At the ML-r²SCAN with hybrid band edges level, the a-Ga0.6Y0.4O1.5/GaN interface (remark: a learned potential made the glass; this method failed a lab check) shows an electron barrier height of 0.8 eV.
According to ML-r²SCAN, HfMgOs2Si2 in P-62m has a predicted bandgap of 0.0 eV.